Crystal	Space group	System	Functional	Remark	Result
monoclinic BaMg2Cu9Te9	C2/m	-	ML-r2SCAN+rVV10	-	modulus of rigidity 21 GPa
Co (10-10)/1L BiOCl contact	-	-	ML-r2SCAN+rVV10	-	work per unit area to rigidly separate the interface 0.5 J/m2
amorphous Nb-W-Ta-O (cation ratio Nb:W:Ta = 68:18:14)	-	-	ML-r2SCAN with HSE06's shift	a learned potential made the glass; this method failed a lab check	predicted Tauc gap 4.1 eV
monoclinic SrGa2As2	P2/m	O_As	ML-DD-RSH-CAM	further charges may be stable	charge-state transition level (0/+1) referenced to the VBM 0.2 eV